# Surrogate-model predictions for materials that may not exist

With ML-RPBE, we obtain for orthorhombic Ag1 Au2 Rb2(011) surface (#71) a RPBE adsorption energy of O of 1.1 eV.
With ML-r²SCAN+U, we obtain for trigonal Cu2 O5 Pd1 Si1 Ti3 (#156) a formation enthalpy of -2.2 eV atom⁻¹.